Output of a DFT surrogate for known or invented materials:

According to ML-r²SCAN, LaYMgP2Ru in P-6m2 has a Poisson ratio of 0.278. At the ML-r2SCAN+rVV10 level, Sr4Bi2Rh in C2/m shows a Poisson ratio of 0.274. At the ML-r²SCAN level, SrCa4Pt2 in P21/m shows a Poisson ratio of 0.301. According to ML-r²SCAN, K3Ta3O6(YO3)2 in P-62m has a Poisson ratio of 0.289. According to ML-r²SCAN, SbAu5Zn4 in P4/mmm has a Poisson ratio of 0.432. According to ML-r2SCAN+rVV10, Pb2LaTi3 in Immm has a Poisson ratio of 0.275. At the ML-r²SCAN level, CsAu(IO3)4 in C2/c shows a Poisson ratio of 0.250. At the ML-r²SCAN level, MgPt2Ga in I4/mmm shows a Poisson ratio of 0.320. At the ML-r²SCAN level, Er2Ni2Ga in Immm shows a Poisson ratio of 0.328. At the ML-r²SCAN level, Ag13Sb2 in P-1 shows a Poisson ratio of 0.391. At the ML-r2SCAN+rVV10 level, Cr2MgGaTe4 in I-42m shows a Poisson ratio of 0.375. According to ML-r²SCAN, MgPtAl4 in Cmcm has a Poisson ratio of 0.314. According to ML-r²SCAN, GeRuO4 in Cmmm has a Poisson ratio of 0.286. At the ML-r²SCAN level, InHfPSe6 in P6322 shows a Poisson ratio of 0.305. At the ML-r²SCAN level, Th2Ni4ZnGe3 in P-4m2 shows a Poisson ratio of 0.340. At the ML-r²SCAN level, BaCaCuSe3 in C2/m shows a Poisson ratio of 0.301. At the ML-r²SCAN level, Sr2Ag4Zn3Y in I4/mmm shows a Poisson ratio of 0.381. According to ML-r2SCAN+rVV10, MgSn4Se5 in R-3m has a Poisson ratio of 0.271. According to ML-r2SCAN+rVV10, SrInSbS in R3m has a Poisson ratio of 0.277. At the ML-r²SCAN level, Mg2Ge4BAsP4 in I4/mmm shows a Poisson ratio of 0.243. At the ML-r²SCAN level, Zn3Cu6Ni2 in Cmmm shows a Poisson ratio of 0.342. According to ML-r²SCAN, CaTi5Pd6 in Cmmm has a Poisson ratio of 0.357. According to ML-r²SCAN, HfFe2Ge2 in I4/mmm has a Poisson ratio of 0.340. At the ML-r²SCAN level, Ca2Ni5AlB2 in P4/mbm shows a Poisson ratio of 0.306. At the ML-r²SCAN level, Sr(OCN)2 in C2/c shows a Poisson ratio of 0.309. According to ML-r²SCAN, BaScIn4 in Pmma has a Poisson ratio of 0.277. According to ML-r2SCAN+rVV10, SrYAuSe3 in P21/m has a Poisson ratio of 0.297. At the ML-r²SCAN level, Rh4In5 in I4/mmm shows a Poisson ratio of 0.331. At the ML-r²SCAN level, Al2RhPd in P4/mmm shows a Poisson ratio of 0.332. According to ML-r²SCAN, Li2Mn(NH2)4 in P21/c has a Poisson ratio of 0.266. According to ML-r²SCAN, Ni4Pd2Pt in Cmmm has a Poisson ratio of 0.320. At the ML-r²SCAN level, Sc2Mg2NiAu2Hg in P-4m2 shows a Poisson ratio of 0.347.